At the ML-r2SCAN+rVV10 level, amorphous 42.9Bi2O3-35.7La2O3-21.4BaO (mol%) (remark: a learned potential made the glass) shows a Young's modulus of 46.0 GPa. According to ML-r2SCAN+rVV10, amorphous Zn83Mg11Al6 oxide (remark: a learned potential made the glass) has a Young's modulus of 92 GPa. According to ML-r2SCAN+rVV10, amorphous As7Ge62S31 (remark: a learned potential made the glass) has a Young's modulus of 53 GPa. According to ML-r2SCAN+rVV10, amorphous Hf53La32Al15 oxide (remark: a learned potential made the glass) has a Young's modulus of 116 GPa. At the ML-r2SCAN+rVV10 level, amorphous 20.5Ga2O3-35.6ZnO-16.4Ta2O5-27.4SnO2 (mol%) (remark: a learned potential made the glass) shows a Young's modulus of 106 GPa. At the ML-r2SCAN+rVV10 level, amorphous Si0.57Al0.3B0.13O1.046N0.492 (remark: a learned potential made the glass) shows a Young's modulus of 128 GPa. According to ML-r2SCAN+rVV10, amorphous Si38C36N26 (ρ = 2.783 g/cm³) (remark: a learned potential made the glass) has a Young's modulus of 251 GPa. At the ML-r2SCAN+rVV10 level, amorphous Se18Sb15Te67 (remark: a learned potential made the glass) shows a Young's modulus of 19.6 GPa.